Machine-learning estimates, not calculations

Within surrogate r2SCAN+rVV10, Bi2Ru2O7(111) covered by LiPd(0001) is found to have an interfacial work of separation of 3.74 J m-2. Within surrogate r2SCAN+rVV10, OsAl2(101) covered by cubic ZnS(110) is found to have an interfacial work of separation of 1.68 J m-2. fcc Co(100) covered by TaN(10-10) (P-6m2) was studied in surrogate r2SCAN+rVV10, where its interfacial work of separation equals 3.23 J m-2. Cu(100) covered by Ti6O(10-10) was studied in surrogate r2SCAN+rVV10, where its interfacial work of separation equals 3.6 J m-2. Within surrogate r2SCAN+rVV10, Cu2ZnGeSe4(001) covered by Pd(110) (remark: this method failed a lab check: work of separation) is found to have an interfacial work of separation of 1.72 J m-2. Within surrogate r2SCAN+rVV10, CdF2(111) covered by ScPd3(100) (remark: this method failed a lab check: work of separation) is found to have an interfacial work of separation of 1.55 J m-2. Within surrogate r2SCAN+rVV10, Pd(001) on TaSi2(0001) (C40 structure) (remark: this method has passed no lab check, and failed one on pairs that react) is found to have an interfacial work of separation of 4.62 J m-2. Within surrogate r2SCAN+rVV10, LaSb(100) covered by Zr(10-10) is found to have an interfacial work of separation of 2.02 J m-2. Within surrogate r2SCAN+rVV10, Cmcm TiSi2(001) on I4/mcm Ta2Ni(110) is found to have an interfacial work of separation of 4.33 J m-2. OsAs2(010) covered by TiO2(101) (P4_2/mnm) was studied in surrogate r2SCAN+rVV10, where its interfacial work of separation equals 0.72 J m-2. Within surrogate r2SCAN+rVV10, I41/amd Sn(101) on Fm-3m K2S(110) (remark: this method failed a lab check: work of separation) is found to have an interfacial work of separation of 0.7 J m-2. BaSiO3(001) covered by SrHg(110) was studied in surrogate r2SCAN+rVV10 (remark: this method failed a lab check: work of separation), where its interfacial work of separation equals 0.93 J m-2. Within surrogate r2SCAN+rVV10, Pb2OClF(010) covered by ZnCr2O4(100) is found to have an interfacial work of separation of 1.04 J m-2. Within surrogate r2SCAN+rVV10, I41/amd Sn(110) on Fm-3m Ir2P(100) is found to have an interfacial work of separation of 3.75 J m-2. Within surrogate r2SCAN+rVV10, Pd3Sn(111) covered by Pt3Si(11-1) is found to have an interfacial work of separation of 3.43 J m-2. Ba4Ta2O9(10-12) covered by ThSiO4(110) was studied in surrogate r2SCAN+rVV10, where its interfacial work of separation equals 0.84 J m-2. Within surrogate r2SCAN+rVV10, Bi2S3(100) covered by KMgH3(110) is found to have an interfacial work of separation of 0.48 J m-2. Al(111) on BaF2(110) (fluorite structure) was studied in surrogate r2SCAN+rVV10 (remark: this method failed a lab check: a work of adhesion's change between two substrates), where its interfacial work of separation equals 0.44 J m-2. V2AlC(0001) covered by MnPd(110) was studied in surrogate r2SCAN+rVV10, where its interfacial work of separation equals 4.22 J m-2. Al(111) on NbN(001) (rock salt structure) was studied in surrogate r2SCAN+rVV10 (remark: this method has passed no lab check, and failed one on pairs that react), where its interfacial work of separation equals 1.76 J m-2. Within surrogate r2SCAN+rVV10, Ru5Si3(100) covered by Y2C(10-14) is found to have an interfacial work of separation of 3.63 J m-2. Within surrogate r2SCAN+rVV10, Nb(100) covered by MnIr(101) is found to have an interfacial work of separation of 4.24 J m-2. Nb(110) on PdSi(111) (MnP structure) was studied in surrogate r2SCAN+rVV10 (remark: this method has passed no lab check, and failed one on pairs that react), where its interfacial work of separation equals 3.8 J m-2. Within surrogate r2SCAN+rVV10, P63/mmc La(0001) on Pm-3m Ca3BiN(100) (remark: this method failed a lab check: work of separation) is found to have an interfacial work of separation of 1.29 J m-2.